| Compound | Space group | Method | Remark | Result |
|---|---|---|---|---|
| La12InSn3 | P4/mmm | ML-r2SCAN meta-GGA | - | hydrostatic bulk modulus 40 GPa |
| Ir₃Cu₁₂In₄Al₃Ti₂Hf₆ | I4/mmm, #139 | ML-r2SCAN meta-GGA | - | interband ε2 (2 eV) 20.3 |
| La2HfSe5 | Pnma | ML-r2SCAN meta-GGA | - | zero point energy 23.7 meV/atom |
| Nb₈Si₂HgPN₄ | P6̄m2, #187 | ML-r2SCAN meta-GGA | probably metallic, and in good metals electrons carry most of the heat | minimum lattice thermal conductivity 1.26 W/(m K) |
| CuPtPd | P4/nmm, #129 | ML-r2SCAN meta-GGA | - | interband ε2 (1.25 eV) 33.1 |
| Ga₂Zn₆Sr | P4/mmm, #123 | ML-r2SCAN meta-GGA | - | colour CIELAB (L*) 85.6 |
| BaTiIr | Cmmm | ML-r2SCAN meta-GGA | - | hydrostatic bulk modulus 29 GPa |
| Sr₃NF₃ | Pm3̄m, #221 | ML-r²SCAN+rVV10 | - | cohesive energy 4.88 eV/atom |